Estimated by a model fitted to DFT

| formula | theory | remark | work per unit area to separate the interface into two free surfaces [J/m^2] |
|---|---|---|---|
| fcc Rh(100) grown on D022 NbGa3(112) | ML-estimated r²SCAN+rVV10 | - | 4.84 |
| Ibam Ti6Ge5(110) on P63/mmc Ta4AlC3(0001) | ML-estimated r²SCAN+rVV10 | - | 4.39 |
| hexagonal Hf2S(0001) grown on rhombohedral RbDyO2(10-14) | ML-estimated r²SCAN+rVV10 | this method failed a lab check: work of separation | 1.68 |
| Fm-3m PrH2(110) on Cmcm NbB(001) | ML-estimated r²SCAN+rVV10 | - | 2.24 |
| fcc Au(111) grown on orthorhombic Rb2P3(111) | ML-estimated r²SCAN+rVV10 | this method failed a lab check: work of separation | 0.86 |
| cubic SrS(100) grown on cubic GeTe(110) | ML-estimated r²SCAN+rVV10 | - | 0.39 |
| cubic YZn(110) grown on CsCl-type SmRh(111) | ML-estimated r²SCAN+rVV10 | - | 2.86 |
| β-Ta2N(0001) grown on tetragonal BaO2(001) | ML-estimated r²SCAN+rVV10 | this method failed a lab check: work of separation | 6.13 |
| Fm-3m Ir(110) on Cmcm ZrGe2(001) | ML-estimated r²SCAN+rVV10 | - | 4.45 |
| tetragonal Y2BiO2(101) grown on orthorhombic GaO2H(100) | ML-estimated r²SCAN+rVV10 | this method failed a lab check: work of separation | 1.02 |
| cubic Bi2Sn2O7(110) grown on orthorhombic YF3(010) | ML-estimated r²SCAN+rVV10 | - | 0.53 |
| I4/mmm Ca4Sb2O(001) on Cmce P(010) | ML-estimated r²SCAN+rVV10 | - | 0.5 |